Estimates, from a fitted model

Columns: ML-estimated volume per atom [Å³]; ML-estimated highest phonon frequency [cm-1]; ML-estimated incompressibility [GPa]; ML-estimated formation energy [eV per atom]
BaLi6I4Br2O7: 19.83 750 27.1 -1.60
AgIn10Rb8: 39.5 167 16.0 -0.20
Ge3Ag3H9N7Br3: 14.06 2436 30.2 -0.28
Ta3SiS6: 18.45 521 93 -1.12
Ta11H9NOMo2 (space group P2_1/c): 10.93 1501 207 -0.39
K2EuSiS5: 25.5 559 29.7 -1.53
Mo2MnRbO8: 17.45 970 26.7 -2.07
InBa3Te2O9 (space group P6_3/mmc): 16.23 746 74 -2.23
NaMg2Sn2: 26.7 239 32.8 -0.25
Rb3B12F12I: 15.62 1424 18.8 -1.99
Pt3Ba2O8: 15.19 629 109 -1.50
Bi6TlTe10: 33.7 136 36.0 -0.20
PtMgBa3O6: 15.36 603 113 -2.47
RuYCa2O6: 12.65 745 144 -2.77
Na2VF4 (space group P21/c): 12.62 532 54 -3.03
calcium monophosphide (space group P-62m): 24.3 416 58 -1.23